monoclinic Tl4SiS4 in Cc by ML-TASK → estimated bandgap 2.90 eV
tetragonal Sc5Cu4Zn in P4/mmm by ML-DFT (r2SCAN) → estimated bandgap 0.00 eV
orthorhombic Y6In4Ni7Au7 in Pmmn by ML-DFT (r2SCAN) → estimated bandgap 0.00 eV
orthorhombic N11Ni4Cu9 in Cmmm by ML-DFT (r2SCAN) → estimated bandgap 0.00 eV
trigonal SrCaAu2Bi2 in P-3m1 by ML-r2SCAN+rVV10 → estimated bandgap 0.00 eV
UTl2Ag4F14 in Ibam by ML-DFT (r2SCAN) → estimated bandgap 0.00 eV
trigonal Rb3KFe2O8 in P-3m1 by ML-r2SCAN+U → estimated bandgap 2.15 eV
monoclinic LaBa5 in P21/m by ML-r2SCAN+rVV10 → estimated bandgap 0.00 eV
triclinic Cs2Al2OSe3 in P-1 by ML-DFT (r2SCAN) → estimated bandgap 3.48 eV
Tb5Ge3B in P63/mcm by ML-DFT (r2SCAN) (remark: 4f levels left out) → estimated bandgap 0.00 eV
LuMgCrS4 in Imma by ML-r2SCAN+rVV10 → estimated bandgap 1.73 eV
rhombohedral Pb3GeTe3S in R3m by ML-r2SCAN+rVV10 → estimated bandgap 0.52 eV